Estimates, from a fitted model

In the case of RuIn2Te, the room-temperature ML-estimated phonon thermal conductivity is 0.9 W/(m K).
In the case of RbLu2Ag3Te5, the room-temperature ML-estimated phonon thermal conductivity is 0.29 W/(m K).